Compound	Space group	System	Method	Remark	Result
Mg18SnSe6S13	P31c, #159	-	ML-r2SCAN+rVV10	-	bulk modulus 59 GPa
V4Mn3C2 (vanadium manganese carbide)	I4/mmm, #139	-	ML-DFT-r2SCAN	-	shear modulus G 118 GPa
a-Ta0.83Ti0.17O2.42	-	-	ML-r2SCAN+rVV10	a learned potential made the glass	formation energy relative to the pure elements -3.07 eV atom⁻¹
hexagonal WC(11-20) on top of monoclinic Lu2SiO5(20-1)	-	-	ML-r2SCAN+rVV10 with HSE06 band edges	this method failed a lab check	Schottky barrier height for electrons 2.27 eV
MoN in contact with diamond(111)	-	-	ML-r2SCAN with HSE06 band edges	this method failed a lab check	Schottky barrier height for electrons 4.20 eV
K2Ce5Ag3S10 (potassium cerium silver sulfide)	P-4b2, #117	-	ML-DFT-r2SCAN	-	hole effective mass mh* 32.3 m_0
K4Ag2InAlAs4	I222	-	ML-r2SCAN+rVV10	-	bulk modulus 32.9 GPa
SrCdNi(PO4)2	P-1, #2	-	ML-r2SCAN+U	-	hole effective mass mh* 9.7 m_0
Zr2TiSn2O10 (zirconium titanium tin oxide)	P-1, #2	-	ML-r2SCAN+rVV10	-	predicted energy band gap 3.07 eV
amorphous Si47Al39Sc10Mo4 oxide	-	-	ML-DFT-r2SCAN	a learned potential made the glass	energy of formation (E_form) -3.04 eV atom⁻¹
AgGeSbO5	C2/c	Ag on Sb's site	ML-DFT-HSE06	further charges may be stable	E(−/0) - E_VBM 0.67 eV
C12H14BiCl5N2	P21/c, #14	-	ML-r2SCAN+rVV10	-	hole effective mass mh* 2.59 m_0
ZnIn2SiN4	Pmn21, #31	-	ML-DFT-r2SCAN	-	electron effective mass 0.196 m_0
cubic InP(100) on orthorhombic MoO3(100)	-	-	ML-r2SCAN+rVV10 with HSE06 band edges	-	VBO (InP − MoO3) 2.57 eV
a-Al0.64Hf0.2W0.16O1.84	-	-	ML-r2SCAN+rVV10	a learned potential made the glass	Young's modulus 121 GPa
a-Te0.62Sb0.2Ge0.18	-	-	ML-r2SCAN+D3	a learned potential made the glass	energy of formation (E_form) 0.02 eV atom⁻¹
La2RbPdO6 (lanthanum rubidium palladium oxide)	P21/c, #14	neutral V_Rb defect, Rb-rich conditions	ML-DFT-r2SCAN	-	defect formation energy 3.79 eV
junction between AlAsP (P fraction 0.375) and GaPSb (Sb fraction 0.375) on a (110) Ge substrate	-	-	ML-HSE06 + spin-orbit coupling	this method failed a lab check	VBO (AlAs0.625P0.375 − GaP0.625Sb0.375) -1.00 eV
La4RuAg intermetallic	F-43m, #216	Ru_Ag–Ag_Ru double antisite, charge: 0	ML-DFT-r2SCAN	-	swap energy ΔE_swap for two nearby atoms 0.64 eV
Ca5Sm2Rh intermetallic	R-3m, #166	-	ML-DFT-r2SCAN	-	ΔEf -0.15 eV atom⁻¹
Co alloyed with Zn (T = 750 K)	-	-	ML-DFT-r2SCAN	-	segregation free energy at grain boundaries (ΔF_seg) -0.16 eV
Nb24Si3MoC9S3	P21/m, #11	-	ML-r2SCAN, quasi-harmonic to first order	-	direction-averaged linear expansion coefficient αL(300 K) computed with the r2SCAN functional 6.1 ×10⁻⁶ K⁻¹
Cs3AgS2	R-3c	-	ML-DFT-HSE06	-	ΔEf -0.95 eV atom⁻¹
CrNi3P3 (chromium nickel phosphide)	C2/m, #12	-	ML-DFT-r2SCAN	-	shear modulus G 74 GPa
Ti2IrIn intermetallic	P4/mmm, #123	-	ML-DFT-r2SCAN	-	shear modulus G 71 GPa
ordered Ga0.2Al0.8	I41/amd, #141	-	ML-r2SCAN, from the Fermi surface	-	directionally averaged Drude plasma energy 9.83 eV
MoTa2Si	P4/mmm	-	ML-DFT-r2SCAN	-	bulk resistivity at room temperature 25.8 μΩ·cm
Ti3Ge (titanium germanide)	Cmcm, #63	(010)-oriented surface	ML-DFT-r2SCAN	-	specific surface energy 1.78 J/m2
TiZnCuPtO6	P21, #4	-	ML-r2SCAN+rVV10	-	shear modulus G 67 GPa
rhombohedral Bi2Te3(0001) on orthorhombic MgB7(001)	-	-	ML-r2SCAN+rVV10 with HSE06 band edges	-	VBO (Bi2Te3 − MgB7) 0.46 eV
LiCa2FeSi3Ir4Au7	Cmmm	-	ML-DFT-r2SCAN	-	bulk modulus 141 GPa
LaS in contact with 4H-SiC(000-1)	-	-	ML-r2SCAN with HSE06 band edges	this method failed a lab check	Schottky barrier height for electrons 2.75 eV